Within ML-r2SCAN, glassy TiO$_2$-doped SiO$_2$ (22 mol% TiO$_2$) (remark: a learned potential made the glass) is found to have an E$_{form}$ of -2.94 eV atom⁻¹.